Estimated by a model fitted to DFT

estimated r2SCAN+rVV10 predicts that PtS(101) covered by Mo₃Si(110) (remark: this method failed a lab check: work of separation) has a work of separation of 3.03 J/m².
estimated r2SCAN+rVV10 gives MgTa₂O₆(100) covered by LaSe(100) (remark: this method failed a lab check: work of separation) a work of separation of 1.02 J/m².
estimated r2SCAN+rVV10 gives Be(0001) on YF3(111) (β-YF3 structure) (remark: this method failed a lab check: a work of adhesion's change between two substrates) a work of separation of 0.51 J/m².
estimated r2SCAN+rVV10 predicts that SiGe(110) covered by Sb₂Se₃(100) has a work of separation of 0.97 J/m².